Within an ML model of the study of adsorption in HSE06 (starting from r2SCAN's structures), a (100)-oriented surface of sodium manganese scandium sulfide Na2MnScS4 (#10) is found to have an adsorption energy E_ads of F at the HSE06 level of 0.33 eV.